{"formula": "junction between β-Al0.5In0.25Ga1.25O3 and β-AlIn0.25Ga0.75O3, coherently strained to (−201)-oriented β-Al0.75Ga1.25O3", "xc": "an ML model of a dielectric-dependent hybrid with spin–orbit coupling", "remark": "this method failed a lab check", "conduction band offset E_c(β-AlIn0.25Ga0.75O3) − E_c(β-Al0.5In0.25Ga1.25O3) [eV]": 0.4}
{"formula": "junction between β-In0.5Ga1.5O3 and β-AlIn0.5Ga0.5O3, coherently strained to (001)-oriented β-Ga2O3", "xc": "an ML model of a dielectric-dependent hybrid with spin–orbit coupling", "remark": "this method failed a lab check", "conduction band offset E_c(β-AlIn0.5Ga0.5O3) − E_c(β-In0.5Ga1.5O3) [eV]": 0.5}
{"formula": "junction between PbTiO3 and PbHf0.75Ti0.25O3, coherently strained to (001)-oriented PrScO3", "xc": "an ML model of a dielectric-dependent hybrid with spin–orbit coupling", "remark": "this method failed a lab check", "conduction band offset E_c(PbHf0.75Ti0.25O3) − E_c(PbTiO3) [eV]": 0.7}
{"formula": "junction between β-Al1.5In0.25Ga0.25O3 and β-Al0.5In0.25Ga1.25O3, coherently strained to (−201)-oriented β-Al0.25In0.25Ga1.5O3", "xc": "an ML model of a dielectric-dependent hybrid with spin–orbit coupling", "remark": "this method failed a lab check", "conduction band offset E_c(β-Al0.5In0.25Ga1.25O3) − E_c(β-Al1.5In0.25Ga0.25O3) [eV]": -0.7}
{"formula": "junction between Ca0.5Pb0.5Zr0.75Sn0.25O3 and BaSnO3, coherently strained to (001)-oriented BaHf0.25Sn0.75O3", "xc": "an ML model of a dielectric-dependent hybrid with spin–orbit coupling", "remark": "this method failed a lab check", "conduction band offset E_c(BaSnO3) − E_c(Ca0.5Pb0.5Zr0.75Sn0.25O3) [eV]": -2.8}
{"formula": "LaScO3/La0.5Bi0.5Sc0.5Lu0.5O3 on PbHf0.5Ge0.5O3(001)", "xc": "an ML model of a dielectric-dependent hybrid with spin–orbit coupling", "remark": "this method failed a lab check", "conduction band offset E_c(La0.5Bi0.5Sc0.5Lu0.5O3) − E_c(LaScO3) [eV]": -1.5}
{"formula": "β-Al1.25In0.25Ga0.5O3/β-Al0.75In0.5Ga0.75O3 on β-Ga2O3(001)", "xc": "an ML model of a dielectric-dependent hybrid with spin–orbit coupling", "remark": "this method failed a lab check", "conduction band offset E_c(β-Al0.75In0.5Ga0.75O3) − E_c(β-Al1.25In0.25Ga0.5O3) [eV]": -0.6}
{"formula": "junction between LaAl0.5Sc0.5O3 and SrTiO3, coherently strained to (001)-oriented Ba0.5Pb0.5Zr0.5Ge0.5O3", "xc": "an ML model of a dielectric-dependent hybrid with spin–orbit coupling", "remark": "this method failed a lab check", "conduction band offset E_c(SrTiO3) − E_c(LaAl0.5Sc0.5O3) [eV]": -2.6}
{"formula": "junction between LaScO3 and LaSc0.25Y0.75O3, coherently strained to (001)-oriented GdScO3", "xc": "an ML model of a dielectric-dependent hybrid with spin–orbit coupling", "remark": "this method failed a lab check", "conduction band offset E_c(LaSc0.25Y0.75O3) − E_c(LaScO3) [eV]": 0.5}
{"formula": "junction between La0.5Y0.5Al0.5In0.5O3 and NaTaO3, coherently strained to (001)-oriented SrHf0.5Sn0.5O3", "xc": "an ML model of a dielectric-dependent hybrid with spin–orbit coupling", "remark": "this method failed a lab check", "conduction band offset E_c(NaTaO3) − E_c(La0.5Y0.5Al0.5In0.5O3) [eV]": -2.0}
{"formula": "junction between KNbO3 and Ba0.5Pb0.5TiO3, coherently strained to (001)-oriented SrTiO3", "xc": "an ML model of a dielectric-dependent hybrid with spin–orbit coupling", "remark": "this method failed a lab check", "conduction band offset E_c(Ba0.5Pb0.5TiO3) − E_c(KNbO3) [eV]": 0.5}
{"formula": "junction between LaAl0.5Sc0.5O3 and NaTa0.5Nb0.5O3, coherently strained to (001)-oriented BaSnO3", "xc": "an ML model of a dielectric-dependent hybrid with spin–orbit coupling", "remark": "this method failed a lab check", "conduction band offset E_c(NaTa0.5Nb0.5O3) − E_c(LaAl0.5Sc0.5O3) [eV]": -2.6}
{"formula": "Y0.5Bi0.5GaO3/CaSnO3 on SrSnO3(001)", "xc": "an ML model of a dielectric-dependent hybrid with spin–orbit coupling", "remark": "this method failed a lab check", "conduction band offset E_c(CaSnO3) − E_c(Y0.5Bi0.5GaO3) [eV]": -1.0}
{"formula": "junction between NaSbO3 and PbZr0.25Ti0.75O3, coherently strained to (001)-oriented SrTiO3", "xc": "an ML model of a dielectric-dependent hybrid with spin–orbit coupling", "remark": "this method failed a lab check", "conduction band offset E_c(PbZr0.25Ti0.75O3) − E_c(NaSbO3) [eV]": 1.1}
{"formula": "LaAl0.5Lu0.5O3/LaScO3 on SrHf0.75Ti0.25O3(001)", "xc": "an ML model of a dielectric-dependent hybrid with spin–orbit coupling", "remark": "this method failed a lab check", "conduction band offset E_c(LaScO3) − E_c(LaAl0.5Lu0.5O3) [eV]": -0.5}
{"formula": "junction between β-Al0.5Ga1.5O3 and β-Al0.75In0.25GaO3, coherently strained to (001)-oriented β-Al1.25In0.5Ga0.25O3", "xc": "an ML model of a dielectric-dependent hybrid with spin–orbit coupling", "remark": "this method failed a lab check", "conduction band offset E_c(β-Al0.75In0.25GaO3) − E_c(β-Al0.5Ga1.5O3) [eV]": 0.1}